ML estimates.

## HfSnO4 (P21212), (001) surface
ML-r2SCAN+rVV10 results
specific surface energy: 1.78 J/m2

## Hf$_{3}$Lu$_{4}$O$_{12}$(01$\bar{2}$) slab (No. 2)
ML-DFT-r2SCAN results
specific surface energy: 1.11 J/m2

## Cs$_{2}$K$_{6}$P$_{3}$Rb(301) slab (No. 59)
ML-DFT-r2SCAN results
specific surface energy: 0.24 J/m2

## Cu$_{2}$Mn$_{3}$(103) slab (No. 139)
ML-DFT-r2SCAN results
specific surface energy: 1.79 J/m2

## Ag$_{2}$AuCa$_{8}$(101) slab (No. 12)
ML-DFT-r2SCAN results
specific surface energy: 0.55 J/m2

## TlSc15Ta16O64 (C2), (100) surface
ML-DFT-r2SCAN results
specific surface energy: 1.36 J/m2

## AlAu$_{3}$La$_{2}$(001) slab (No. 12)
ML-DFT-r2SCAN results
specific surface energy: 0.94 J/m2

## Ga$_{2}$SeSi(01$\bar{1}$2) slab (No. 155)
ML-DFT-r2SCAN results
specific surface energy: 0.67 J/m2

## CuFe$_{5}$Zr$_{3}$(20$\bar{2}$1) slab (No. 189)
ML-DFT-r2SCAN results
specific surface energy: 2.27 J/m2

## LaSc$_{3}$(10$\bar{1}$0) slab (No. 194)
ML-DFT-r2SCAN results
specific surface energy: 1.01 J/m2

## CuPt$_{2}$Sn$_{4}$(01$\bar{1}$2) slab (No. 166)
ML-DFT-r2SCAN results
specific surface energy: 0.83 J/m2

## LaCrN2 (Fd-3m), (100) surface
ML-DFT-r2SCAN results
specific surface energy: 0.72 J/m2